A fitted model's guesses (not first-principles results).

- KTa0.75Nb0.25O3/KTa0.5Nb0.5O3 on LSAT(001): an ML model of a dielectric-dependent hybrid + SOC (remark: this method failed a lab check) hole barrier from the first layer into the second -0.03 eV
- NiTi4Si [P4/mcc, #124]: ML-GGA-PBEsol resistivity at 300 K 120 μΩ cm
- ScNb3O6 [P-62m]: ML-r²SCAN, quasi-harmonic to first order mean linear thermal expansion at 300 K by r2SCAN 5.7 10⁻⁶/K
- Sr23Si8XeO40 [P4, #75]: ML-r²SCAN+rVV10, without spin-orbit coupling, over all directions electron effective mass 1.00 m_e
- GdO2 [P4332, #212]: ML-r²SCAN estimated band gap 3.83 eV
- Pb2SeO [R3m, #160], neutral O vacancy, O-rich chemical potentials: ML-r²SCAN+rVV10 formation energy 3.44 eV
- amorphous 30.6P2O5–18.7In2O3–35.8SnO2–14.9WO3 (mol%): ML-r²SCAN+rVV10 (remark: a learned potential made the glass) density 4.84 g/cm³
- NbB12 [Fm-3m, #225]: ML-r²SCAN plasma frequency 6.08 eV
- Sc15GdO24 [R-3, #148]: ML-r²SCAN formation energy -3.84 eV/atom
- junction between Al0.125Ga0.875As0.375Sb0.625 and Al0.6875Ga0.3125As0.5Sb0.5, (001) orientation, at the in-plane lattice constant of GaSb: ML-HSE06 + SOC (remark: this method failed a lab check) hole barrier from the first layer into the second 0.32 eV
- (001)-oriented CaCuO2 surface [C2/m, #12], from the bulk band edges: ML-r²SCAN+U ionization potential 3.46 eV
- PbHfO4 [I4122, #98]: ML-r²SCAN+U and HSE06 electronic permittivity 4.58
- Ag3Tm2RbS5 [Cmcm, #63]: ML-r²SCAN static dielectric constant 15.2
- Ca2SrP2O8 [P-4m2, #115], temperature: 300 K: ML-r²SCAN isotopically pure lattice thermal conductivity 1.90 W/(m K)
- Ga3Y10Si2C [P63/mmc, #194]: ML-r²SCAN estimated band gap 0.00 eV
- (0001)-oriented YNdB2N4 surface [R32, #155]: ML-r²SCAN surface energy 1.48 J/m2
- Pt2SnSiSe2 [P1]: ML-r²SCAN and r²SCAN+rVV10 static dielectric constant 25.6
- Mn2CoRh [Imm2], (100) surface: ML-BEEF-vdW, on RPBE's structures adsorption energy of H by BEEF-vdW -0.53 eV
- Ti2TaMo2 [I4/mmm], Ti and Mo on each other's sites, charge: 0: ML-r²SCAN energy to exchange two nearby atoms 0.02 eV
- NiGe/AlGaN2 (000-1) metal-semiconductor junction: ML-r²SCAN interface energy 2.03 J/m²
- Sm2Ir2La [I4/mmm, #139]: ML-r²SCAN formation energy -0.75 eV/atom
- (211)-oriented HgTe3 surface [Im-3m, #229]: ML-r²SCAN work function 4.75 eV
- (111)-oriented FeLaGe surface [P4/nmm, #129]: ML-r²SCAN work function 3.23 eV
- Ru2InSb5 [Cmc21]: ML-r²SCAN+rVV10 bulk modulus 105 GPa